BaAg2SiS4 (I222); ML-DFT-r2SCAN; electronic permittivity: 5.62
tetragonal BaZnIn2Sn (I4mm), (110) slab; ML-RPBE; adsorption energy of H by RPBE: 0.03 eV
orthorhombic Ba2LaZn3Ge5Ir (Ibam); ML-DFT-r2SCAN; plasma frequency: 3.04 eV
Al5C3N (0001)/barium oxide (100) heterostructure; ML-r2SCAN+rVV10 with HSE06 band edges; valence offset (film less substrate): 1.53 eV
iridium oxide (100)/germanium monosulfide (100) interface, coincidence cell 2; ML-r2SCAN+rVV10 (remark: this method failed a lab check); work of separation: 1.45 J/m²
crystalline NbSbC2 electrode on a-ZrO2; ML-DFT-r2SCAN (remark: a learned potential made the glass); unrelaxed work of separation: 1.01 J/m²
cubic La2(CN2)3 (I-43m); ML-r2SCAN and HSE06; static permittivity: 11.3
InxAl1−xP (x = 0.3125)/AlxGa1−xAs (x = 0.625) heterostructure, coherently strained to (001)-oriented In0.3125Al0.6875P; ML-HSE06 + SOC (remark: this method failed a lab check); electron barrier from the first layer into the second: 0.26 eV
hexagonal CuAuAl2O4 (P-6m2), neutral vacancy on the O sublattice, O-rich; ML-DFT-r2SCAN; defect formation energy: 5.21 eV
Ni3Ge/zinc oxide (10-10) stack; ML-r2SCAN with HSE06 band edges (remark: this method failed a lab check); electron barrier: 0.09 eV
orthorhombic PdZrRh2 (Cmcm); ML-DFT-r2SCAN; plasma frequency: 4.40 eV
trigonal Cd5O4S (P3m1); ML-r2SCAN+rVV10; mean lattice thermal conductivity with one isotope of each element at 300 K by the Boltzmann equation in r2SCAN: 4.5 W/(m K)